# Estimates from a network trained on simulations (not calculations)

ML-r2SCAN meta-GGA gives a neutral Nb vacancy in Nb3Ir2 (P4/mbm) (Nb-rich) a defect formation energy of 2.5 eV. an ML model of a dielectric-dependent hybrid + spin-orbit coupling gives YScO3/LaAlO3 on LaAlO3(001) (remark: this method failed a lab check) a conduction band offset ΔEc (positive if lower in YScO3) of -1.2 eV.